Machine-learning estimates, not calculations

When the orthorhombic Ca3Ti2O7 (100)/rhombohedral NdAlO3 (01-12) interface is calculated with estimated r²SCAN+rVV10, the work of separation is 1.5 J/m².
When the cubic Al (110)/hexagonal NbAu2 (10-10) interface is calculated with estimated r²SCAN+rVV10, the work of separation is 3.9 J/m².
When P63/mmc Dy(0001) on 6H SiC(0001)B is calculated with estimated r²SCAN+rVV10 (remark: this method failed a lab check: work of separation), the work of separation is 4.7 J/m².
When the cubic PtIn2 (111)/tetragonal CrO2 (101) interface is calculated with estimated r²SCAN+rVV10, the work of separation is 1.4 J/m².
We ran estimated r²SCAN+rVV10 on the orthorhombic SrSnO3 (010)/orthorhombic AgCuS (010) interface and found that its work of separation is 1 J/m².
We ran estimated r²SCAN+rVV10 on the cubic NdCd (100)/tetragonal YSi2 (001) interface and found that its work of separation is 2.8 J/m².
When the orthorhombic Cr3C (011)/cubic Nb3Ge (100) interface is calculated with estimated r²SCAN+rVV10, the work of separation is 4.9 J/m².
We ran estimated r²SCAN+rVV10 on Bi (0001) on top of VC (110) (remark: this method has passed no lab check, and failed one on pairs that react) and found that its work of separation is 1.4 J/m².